Approximate values from a learned model for known or invented materials (not first-principles results):

When Ca2YRbTe4 (P2/m) is calculated with ML-DFT (r2SCAN), the E_CB2 − E_CB1 is 0.26 eV. When ZnPt4 (I4/m) is calculated with ML-DFT (r2SCAN), the Fermi-surface rms average of vF is 2.41 ×10⁵ m/s.